Values estimated by a neural network (not calculations):

monolayer InSe on Cr(110)
functional: ML-r2SCAN+rVV10
unrelaxed work of separation: 4.02 J/m²